1. InSi4Se3S5 (I212121), at 300 K: ML-r2SCAN median speed (heat carriers) 1.77 km/s
2. Y2OTe2 (P21/c), at 300 K: ML-r2SCAN median speed (heat carriers) 2.03 km/s
3. Hf₃SnO₈ (P2/c, monoclinic), T = 300 K: ML-r2SCAN median speed (heat carriers) 2.82 km/s
4. B₆C (R3̄m, rhombohedral), T = 300 K: ML-r2SCAN median speed (heat carriers) 7.00 km/s
5. Sr3LiCa2SeO9 (C2/c), at 300 K: ML-r2SCAN median speed (heat carriers) 3.02 km/s
6. Pb₃Sb₄O₉ (R3, rhombohedral), T = 300 K: ML-r2SCAN median speed (heat carriers) 1.27 km/s
7. Ac4Ga2O9 (P21/c), at 300 K: ML-r2SCAN median speed (heat carriers) 2.23 km/s
8. Ba₆MnS₈ (Fm3̄m, cubic), T = 300 K: ML-r2SCAN median speed (heat carriers) 2.02 km/s